C11H16Cl2In2OPdS [P-1, triclinic]
functional: ML-r2SCAN+rVV10
hole DOS mass m_dh: 9.0 m_e

Nb1 S2 Se1 V2 Y6 [I41/amd, tetragonal]
functional: ML-r2SCAN+rVV10
cohesion energy: 5.32 eV atom⁻¹

calcium nickel rhodium oxide CaNiRhO4 [C2/c, monoclinic]
functional: ML-r2SCAN+U
reflectance (λ = 650 nm): 17.3 %

silver cobalt bromide AgCoBr4 [P2/m, monoclinic]
functional: ML-r2SCAN
J_s: 0.048 T

Y2ZrV7Bi7O33 [C2]
functional: ML-r2SCAN
B/G: 2.24

H2 I1 La2 P1 [P-3m1, trigonal]
functional: ML-r2SCAN+D3
ρ_calc: 5.53 g/cm^3

As4 Ca1 Fe2 Na1 O14 [P21, monoclinic]
functional: ML-r2SCAN+U shifted to the HSE06 gap
energy at which direct absorption first reaches 10 per micrometre: 4.33 eV

Ga41 Mo8 Rh8 Sn12 Y2 [I-42m, tetragonal]
functional: ML-r2SCAN
sound velocity v_T (shear mode): 2.84 km s⁻¹

La2MgO4 [I4/mmm]
functional: ML-r2SCAN shifted to the HSE06 gap
long-wavelength refractive index: 2.03

NaRhO2 (10-14) (R-3m)/RbPrSe2 (10-14) (R-3m) interface
functional: ML-r2SCAN+rVV10
smallest cross-interface atomic separation: 2.35 Å

B1 Mg1 Ni2 Si1 [P4/mmm, tetragonal]
functional: ML-r2SCAN
Debye sound velocity v_D: 3.89 km s⁻¹

Al1 Ga1 In2 Mg2 Zn2 [P21/m, monoclinic]
functional: ML-r2SCAN
cohesion energy: 2.21 eV atom⁻¹